Estimated by a model fitted to DFT

When the first-neighbour pair formed by one S atom in place of a host O atom and Y substituting for Si in alpha-quartz SiO2 is calculated with ML-estimated HSE06, the binding energy of the pair in charge state +2 is 3.55 eV. When a nearest-neighbor pair of a Cu_i interstitial and rhenium on the zinc site in zinc-blende ZnTe is calculated with estimated HSE06, the binding energy at E_F = the conduction band's bottom is 0.14 eV.